Predictions of a model fitted to DFT for real and hypothetical materials (not simulated directly).

When a neutral vacant N site (Va(N)) in La₂NTe (No. 129) (N-rich regime) is calculated with ML-DFT-r2SCAN, the formation energy is 3.36 eV.
When YAu on Si(111), with segregated S is calculated with ML-r2SCAN with HSE06 band edges (remark: this method failed a lab check), the electron barrier is 0.34 eV.
We ran ML-DFT-r2SCAN on H2CeTeO6 (R-3) and found that its hole mass is 3.22 m_e.
When the junction between In₀.₆₈₇₅Ga₀.₃₁₂₅As₀.₆₂₅Sb₀.₃₇₅ and AlSb₀.₈₁₂₅As₀.₁₈₇₅, (001) orientation, at the in-plane lattice constant of InP is calculated with ML-HSE06+SOC (remark: this method failed a lab check), the hole barrier from the first layer into the second is 0.24 eV.
When MoFeP (F-43m) is calculated with ML-DFT-r2SCAN, the plasma frequency is 3.57 eV.
When Cr₈Hg₃Nb₄MoO₁₆ (No. 5) is calculated with ML-DFT-HSE06, the predicted band gap is 0.24 eV.
We ran ML-r2SCAN+rVV10 on P63/mmc BN(0001) on I-42d CuInTe2(001), fit 2 (remark: this method failed a lab check) and found that its work of separation is 0.19 J/m².
We ran ML-HSE06+SOC on In0.125Ga0.875As0.125Sb0.875/In0.125Al0.5625Ga0.3125Sb on AlSb(110) (remark: this method failed a lab check) and found that its electron barrier from the first layer into the second is 0.75 eV.
When Co₃₁SbTe₃₂S₁₆ (No. 8) is calculated with ML-HSEsol, the predicted band gap is 0.00 eV.
We ran ML-DFT-r2SCAN on Y₃Mg₂Zn (No. 123) and found that its formation energy is -0.20 eV per atom.
We ran ML-DFT-r2SCAN on La₂Zn₃AsPd₆Pb (No. 62) and found that its predicted band gap is 0.00 eV.
When Mg on Cd's site in MgCd2S3 (R-3) (in the growth that favours it most) is calculated with ML-r2SCAN with HSE06 band edges (remark: further charges may be stable), the formation energy with Fermi level in mid gap is 0.03 eV.
When Sr2PbZrO6 (P21/c) is calculated with ML-DFT-HSE06, the predicted band gap is 3.82 eV.
We ran an ML model of a learned potential on amorphous Ge₁₇Si₁₃S₇₀ and found that its density is 1.98 g/cm³.
When amorphous Si₀.₉₁La₀.₀₉O₀.₅₅N₀.₉₃₇ is calculated with ML-r2SCAN+rVV10 (remark: a learned potential made the glass), the Young's modulus is 169 GPa.
We ran ML-DFT-HSE06 on the Ca₇ZnAs₈O₂₈(10-11) surface (No. 155) (from the bulk band edges) and found that its ionization potential is 8.06 eV.